Machine-learning estimates, not calculations

Within ML-predicted DFT-HSE06, the Ga(P)-F(i) complex in cubic InP (F-43m) (remark: shallow levels aren't counted) is found to have a transition level above valence band (+1/0) of 0.47 eV. Within ML-predicted DFT-HSE06, the Nb(Ge)-Li(i) complex in rutile GeO2 (remark: shallow levels aren't counted) is found to have a transition level above valence band (+2/0) of 3.72 eV. Within estimated DFT-HSE06, the Na(Hf)-Te(O) complex in m-HfO2 (remark: shallow levels aren't counted) is found to have a transition level above valence band (+3/+1) of 1.63 eV. Within ML-predicted DFT-HSE06, Zr-site La next to interstitial vanadium in m-O2Zr (remark: shallow levels aren't counted) is found to have a transition level above valence band (+2/+1) of 2.46 eV. The Na(Ti)-Zr(Ti) complex in rutile O2Ti was studied in ML-estimated DFT-HSE06 (remark: shallow levels aren't counted), where its transition level above valence band (-1/-3) equals 0.83 eV. The V(As)-F(i) complex in zinc-blende AsGa (F-43m) was studied in ML-DFT-HSE06 (remark: shallow levels aren't counted), where its transition level above valence band (0/-2) equals 1.17 eV. Within ML-DFT-HSE06, K on Ge's site next to a vacancy of Ge in diamond-cubic Ge (Fd-3m) (remark: shallow levels aren't counted) is found to have a transition level above valence band (0/-1) of 0.23 eV. Within estimated DFT-HSE06, the Cd(B)-S(N) complex in hexagonal BN (remark: shallow levels aren't counted) is found to have a transition level above valence band (+1/0) of 0.93 eV.